These calculated values have been blurred a little, so none is exact

| crystal | space group | case | method | (2-/1-) defect level below the bottom of the conduction band [eV] |
|---|---|---|---|---|
| monoclinic HfO$_{2}$ | #14 | Ti$_{Hf}$–Y$_{Hf}$ pair | approximate HSE06 | 1.88 |